Surrogate-model predictions

[surrogate r2SCAN+rVV10] HfH₂(101)/HfSi₂(001) stack: W_sep = 2.41 J m-2
[surrogate r2SCAN+rVV10] R-3c Ni3C(01-12) on Im-3m Fe(110): W_sep = 4.22 J m-2
[surrogate r2SCAN+rVV10] Cu₂SnTe₃(101)/K₂Se₃(110) stack (remark: this method failed a lab check: work of separation): W_sep = 0.45 J m-2
[surrogate r2SCAN+rVV10] Fm-3m Ni(111) on Pbam PbZrO3(100) (remark: this method failed a lab check: work of separation): W_sep = 1.01 J m-2
[surrogate r2SCAN+rVV10] TmTl(110)/Mo₃B₂(100) stack: W_sep = 3.18 J m-2
[surrogate r2SCAN+rVV10] CrO₂(101)/Pt(100) stack: W_sep = 2.02 J m-2
[surrogate r2SCAN+rVV10] Si₃Ge(110) [diamond structure (100)]/CuBSe₂(101) stack: W_sep = 1.56 J m-2
[surrogate r2SCAN+rVV10] MoGe₂(101)/Pd₇Se₄(100) stack: W_sep = 2.65 J m-2
[surrogate r2SCAN+rVV10] FeAs₂(101)/InP(100) stack: W_sep = 2.08 J m-2
[surrogate r2SCAN+rVV10] NbGe₂(0001)/NbIr₃(111) stack: W_sep = 4.56 J m-2
[surrogate r2SCAN+rVV10] PtCoO₂(0001)/YGe₃(001) stack: W_sep = 4.52 J m-2
[surrogate r2SCAN+rVV10] HfGeTe₄(010)/GaP(100) stack: W_sep = 0.3 J m-2
[surrogate r2SCAN+rVV10] Im-3m Mo(110) on Fm-3m Co2FeAl(111): W_sep = 5.04 J m-2
[surrogate r2SCAN+rVV10] TiAl(101)/Mo₂N(001) (anti-anatase structure) interface (remark: this method has passed no lab check, and failed one on pairs that react): W_sep = 3.63 J m-2
[surrogate r2SCAN+rVV10] Pnma BaCO3(100) on P63/mmc Na3Sb(0001): W_sep = 0.75 J m-2
[surrogate r2SCAN+rVV10] Nb₅Se₄(100)/Ti₅Si₄(001) stack: W_sep = 1.34 J m-2